Machine-learning estimates, not calculations

formula; symmetry; system; method; remark; result
CaF2; Fm-3m; +4 state of Sn(i), fluorite-type; ML-r2SCAN; -; migration barrier 2.68 eV
sapphire (Al2O3); -; single I atom replacing O immediately neighbouring the Cl interstitial; surrogate HSE06; -; association energy for I_O(+1) + Cl_i(0) → I_O–Cl_i(+1) 0.59 eV
zinc-blende ZnTe; -; Na_i interstitial beside a P_Te substitution; estimated HSE06; -; binding energy (Fermi level at mid-gap) 0.49 eV
β-Ga2O3; -; extra C atom between lattice sites with the Ca_Ga substitutional defect as its nearest neighbour; ML-estimated HSE06; shallow levels aren't counted; ε(+1/0) referenced to the valence band edge 2.79 eV
rutile SnO2; -; interstitial Ge atom [+4]; estimated HSE06; -; energy barrier for diffusion (excluding formation) 0.58 eV
monoclinic HfO2; -; B_Hf substitutional defect paired with a single I atom replacing O at nearest-neighbour distance; ML-estimated HSE06; shallow levels aren't counted; ε(+2/0) above the valence band maximum 1.69 eV
hafnon, HfSiO4; -; complex of P on the Hf site and Sc on the Si site; estimated HSE06; -; association energy for P_Hf(+1) + Sc_Si(0) → P_Hf–Sc_Si(+1) 1.07 eV
MgO; Fm-3m; C occupying one O site and P occupying one O site on neighbouring sites; ML-predicted HSE06; -; binding energy of the pair in charge state -1 1.68 eV
wurtzite GaN; P63mc; complex of oxygen on the nitrogen site and a Sb_Ga substitution; ML-estimated HSE06; shallow levels aren't counted; CBM-referenced depth of ε(+3/+2) 1.09 eV
bixbyite In2O3; -; complex of carbon in place of one oxygen atom and iron in place of one indium atom; ML-HSE06; -; binding energy for E_F pinned at the host's own trapped hole's level 0.57 eV
Hf0.5Zr0.5O2 in hafnia's polar orthorhombic form, with Hf and Zr in alternate (001) planes; -; complex of Ag at a Hf site and Y replacing a Zr atom; ML-predicted HSE06; -; complex binding energy, Ag_Hf(-1) + Y_Zr(-1) → Ag_Hf–Y_Zr(-2) 0.18 eV
rhombohedral LaAlO3; -; S at a site normally held by O paired with one N atom in place of a host O atom at nearest-neighbour distance; estimated HSE06; -; binding energy (positive if they attract) (N_O(+3) + S_O(+4) → N_O–S_O(+7)) 0.03 eV
4H-SiC; P63mc; Cl on C's site next to Cu on Si's site; estimated HSE06; -; binding energy with pair and constituents neutral 6.72 eV
bixbyite Y2O3; -; complex of one Fe atom in place of a host Y atom and interstitial N at nearest-neighbour separation; ML-predicted HSE06; -; binding energy (attraction positive) for Fe_Y(+1) + N_i(+2) → Fe_Y–N_i(+3) 0.7 eV
AlN; -; Mn atom at an interstitial site with charge +2, wurtzite; ML-predicted HSE06; -; kinetic barrier to long-range diffusion 2.07 eV
NiSi2; Fm-3m; interstitial F diffusion, fluorite-type; surrogate r2SCAN; -; diffusion barrier 0.64 eV